Predictions of a model fitted to DFT

Calculations on TiS3 monolayer/Ir (100) with ML-r2SCAN+rVV10 yield a unrelaxed work of separation of 3.1 J/m².